Surrogate-model predictions

* TaN(10-10) [P-6m2] on top of Ti2O(01-11): estimated r2SCAN+rVV10 work per unit area to separate the interface into two free surfaces 3.6 J/m2
* Au(110) on top of LaZn5(11-21): estimated r2SCAN+rVV10 work per unit area to separate the interface into two free surfaces 2.9 J/m2
* TiGe2(001) on top of Mg3Sb2(10-11): estimated r2SCAN+rVV10 (remark: this method failed a lab check: work of separation) work per unit area to separate the interface into two free surfaces 1.1 J/m2
* Pd5B2(201) on top of YAg(111): estimated r2SCAN+rVV10 work per unit area to separate the interface into two free surfaces 3.5 J/m2
* Zr(0001) on MgWO4(−111) (wolframite type): estimated r2SCAN+rVV10 (remark: this method failed a lab check: a work of adhesion's change between two substrates) reversible work per unit area to separate the interface into two free surfaces 2.9 J/m2
* W5Si3(101) on top of NbPd3(112): estimated r2SCAN+rVV10 work per unit area to separate the interface into two free surfaces 4.2 J/m2
* PtSn(10-10) on top of Mg(0001): estimated r2SCAN+rVV10 work per unit area to separate the interface into two free surfaces 1.7 J/m2
* Ca(111) on SiC(10−10) (4H structure): estimated r2SCAN+rVV10 (remark: this method failed its lab check) reversible work per unit area to separate the interface into two free surfaces 2.8 J/m2
* P21/c La2SiO5(100) on Fm-3m Cs2PbCl6(100): estimated r2SCAN+rVV10 work per unit area to separate the interface into two free surfaces 0.4 J/m2
* SiC(100) [F-43m] on top of GaS(0001): estimated r2SCAN+rVV10 work per unit area to separate the interface into two free surfaces 1 J/m2
* HgIn(10-14) on top of As2Te3(100): estimated r2SCAN+rVV10 (remark: this method failed a lab check: work of separation) work per unit area to separate the interface into two free surfaces 0.6 J/m2
* Pm-3m RuAl(110) on R-3m YOF(0001): estimated r2SCAN+rVV10 (remark: this method failed a lab check: work of separation) work per unit area to separate the interface into two free surfaces 0.5 J/m2
* P6/mmm AlB2(0001) on P6322 Ni3N(0001): estimated r2SCAN+rVV10 work per unit area to separate the interface into two free surfaces 4.7 J/m2
* Sm(0001) on top of Al5C3N(0001): estimated r2SCAN+rVV10 (remark: this method failed a lab check: work of separation) work per unit area to separate the interface into two free surfaces 1.7 J/m2
* Sn2S3(001) on top of PbSe(111): estimated r2SCAN+rVV10 work per unit area to separate the interface into two free surfaces 0.3 J/m2
* PtCoO2(01-12) on top of HfS2(0001): estimated r2SCAN+rVV10 (remark: this method failed a lab check: work of separation) work per unit area to separate the interface into two free surfaces 0.7 J/m2